compound	space group	functional	result
MgIn2Te3Se	P1, #1	ML-r2SCAN and r2SCAN+rVV10	ion-clamped dielectric constant 7.2
Tl2S3	Cmc21, #36	ML-r2SCAN and r2SCAN+rVV10	ion-clamped dielectric constant 9
BaTaGaO5	C2/c, #15	ML-r2SCAN meta-GGA	ion-clamped dielectric constant 4.0
LiBS3	P21/c, #14	ML-HSE06 hybrid DFT	ion-clamped dielectric constant 4.5
Zn4HfN4	Pnnm, #58	ML-HSE06 hybrid DFT	ion-clamped dielectric constant 6.4
SrAuF5	P21/c	ML-HSE06 hybrid DFT	ion-clamped dielectric constant 2.4
AgNiAsO4	I-4, #82	ML-r2SCAN meta-GGA	ion-clamped dielectric constant 3.8
KPrCdSe3	I-42m, #121	ML-r2SCAN meta-GGA	clamped-ion permittivity ε_∞ computed with the r2SCAN functional 5.7